Surrogate-model predictions

compound  theory  remark  result
monoclinic MoO2(010)/FeNi3(111) interface  ML-predicted r²SCAN+rVV10  -  work of interfacial separation 2.03 J m-2
IrGe4(0001)/TmIn3(111) interface  ML-predicted r²SCAN+rVV10  -  work of interfacial separation 2.22 J m-2
Cu(100)/CaMoO4(101) interface  ML-predicted r²SCAN+rVV10  this method failed a lab check: work of separation  work of interfacial separation 0.81 J m-2
Pm-3m TbZn(100) on Fm-3m KCl(100)  ML-predicted r²SCAN+rVV10  this method failed a lab check: work of separation  work of interfacial separation 0.34 J m-2
MnPt(101)/fcc Co(100) interface  ML-predicted r²SCAN+rVV10  -  work of interfacial separation 4.15 J m-2
YCo5(11-21)/Mo(100) interface  ML-predicted r²SCAN+rVV10  -  work of interfacial separation 4.58 J m-2
MoGe2(101)/Ta2Te3(20-1) interface  ML-predicted r²SCAN+rVV10  -  work of interfacial separation 1.09 J m-2
SrHg(100)/hexagonal Co(0001) interface  ML-predicted r²SCAN+rVV10  -  work of interfacial separation 2.27 J m-2
ScGe2(010)/Nb3Pt(111) interface  ML-predicted r²SCAN+rVV10  -  work of interfacial separation 3.83 J m-2
Im-3m Mo(110) on Fm-3m MgSe(100)  ML-predicted r²SCAN+rVV10  this method failed a lab check: work of separation  work of interfacial separation 1.63 J m-2
hexagonal CdSe(0001)A/K2O(111) interface  ML-predicted r²SCAN+rVV10  -  work of interfacial separation 0.88 J m-2
Fe(110) on PtSi(210) (MnP structure)  ML-predicted r²SCAN+rVV10  this method has passed no lab check, and failed one on pairs that react  work of separation (WoS) 3.08 J m-2
InSb(110)/YF3(111) interface  ML-predicted r²SCAN+rVV10  -  work of interfacial separation 0.46 J m-2
I4/mcm Mo5Ge3(101) on I4/mmm TiAl3(112)  ML-predicted r²SCAN+rVV10  -  work of interfacial separation 3.42 J m-2
P63/mmc Mo2GaC(10-10) on F-43m AlSb(110)  ML-predicted r²SCAN+rVV10  this method failed a lab check: work of separation  work of interfacial separation 1.07 J m-2
Pt2Si(112)/Ba2Nb5O9(001) interface  ML-predicted r²SCAN+rVV10  -  work of interfacial separation 1.68 J m-2
TiGa3(001)/Mg2Ge(110) interface  ML-predicted r²SCAN+rVV10  this method failed a lab check: work of separation  work of interfacial separation 1.71 J m-2
GaPO4(01−12) (berlinite structure) with a Cu3Au(111) overlayer  ML-predicted r²SCAN+rVV10  this method failed a lab check: a work of adhesion's change between two substrates  work of separation (WoS) 0.98 J m-2
PdCoO2(01-15)/Ag(100) interface  ML-predicted r²SCAN+rVV10  -  work of interfacial separation 2.05 J m-2
Tl(0001)/InTe(100) interface  ML-predicted r²SCAN+rVV10  -  work of interfacial separation 0.69 J m-2
Ni2Si(100) (Co2Si structure) with a Ca(001) overlayer  ML-predicted r²SCAN+rVV10  this method has passed no lab check, and failed one on pairs that react  work of separation (WoS) 2.48 J m-2
SiC(111)B (F-43m)/Hf2N2S(0001) interface  ML-predicted r²SCAN+rVV10  -  work of interfacial separation 1.75 J m-2
LaGaO3(110)/Si2N2O(100) interface  ML-predicted r²SCAN+rVV10  -  work of interfacial separation 2.68 J m-2
Pm-3n Mo3Si(100) on P42/n Zr3Si(100)  ML-predicted r²SCAN+rVV10  -  work of interfacial separation 4.13 J m-2